formula & space group & theory & bulk modulus B [GPa] \\
\hline
Y3ScO6 & R-3 & ML-DFT (r2SCAN) & 155 \\
NaTiCo9Ni5Ge & I4/mcm & ML-DFT (r2SCAN) & 150 \\